Properties predicted by machine learning for materials that may not exist (not first-principles results).

compound	theory	Gibbs energy of GB segregation [eV]
B in Co at 600 K	ML-DFT (r2SCAN)	-1.46
Hf in the Ti matrix (T = 750 K)	ML-DFT (r2SCAN)	-0.14
Pb in the Ru matrix (T = 600 K)	ML-DFT (r2SCAN)	-1.01
Sr in the Co matrix (T = 600 K)	ML-DFT (r2SCAN)	-2.00
Tl in the Ru matrix (T = 800 K)	ML-DFT (r2SCAN)	-0.95
In in the Ir matrix (T = 900 K)	ML-DFT (r2SCAN)	-0.77
Te in Ni at 900 K	ML-DFT (r2SCAN)	-0.91
Sn in Au at 400 K	ML-DFT (r2SCAN)	-0.36
F in the Ti matrix (T = 450 K)	ML-DFT (r2SCAN)	-0.21
Ga in the Al matrix (T = 550 K)	ML-DFT (r2SCAN)	-0.23
Y in an hcp Co matrix (T = 550 K)	ML-DFT (r2SCAN)	-1.38
Co in Pt at 550 K	ML-DFT (r2SCAN)	0.04
Te in the Rh matrix (T = 550 K)	ML-DFT (r2SCAN)	-0.93
Ba in Ta at 450 K	ML-DFT (r2SCAN)	-1.71
Tc in the Ag matrix (T = 850 K)	ML-DFT (r2SCAN)	-0.03
Hg in the Ni matrix (T = 550 K)	ML-DFT (r2SCAN)	-0.81
Ta in the Ti matrix (T = 800 K)	ML-DFT (r2SCAN)	-0.21
Mn in the Mo matrix (T = 600 K)	ML-DFT (r2SCAN)	-0.39
Mg in Ag at 550 K	ML-DFT (r2SCAN)	-0.14
La in Ti at 650 K	ML-DFT (r2SCAN)	-0.43
In in Co at 600 K	ML-DFT (r2SCAN)	-0.68
Tl in the Al matrix (T = 650 K)	ML-DFT (r2SCAN)	-0.75
Te in Cu at 700 K	ML-DFT (r2SCAN)	-0.93
Ta in the Ru matrix (T = 400 K)	ML-DFT (r2SCAN)	-0.26